Properties predicted by machine learning for real and hypothetical materials (not calculations)

compound & symmetry & theory & result \\
\hline
CsAsSe$_{2}$ & Pbca & ML-r2SCAN meta-GGA & incompressibility 13.1 GPa \\
Lu6SnGe2O15 & P21 & ML-r2SCAN meta-GGA & directionally averaged lattice thermal conductivity κ$_{l}$ at room temperature for a monoisotopic composition (Peierls–Boltzmann equation, r2SCAN) 2.99 W m⁻¹ K⁻¹ \\